compound; space group; theory; remark; predicted band gap [eV]
Rh6B2P; C2/m, #12; ML-r²SCAN; -; 0.00
SmZr4ScN6; P4_332, #212; ML-r²SCAN; 4f levels left out; 0.00
Ag2TcF6; P4_2/mmc, #131; ML-r²SCAN; -; 2.07
MoCoAg6; P4/mmm, #123; ML-r²SCAN; -; 0.00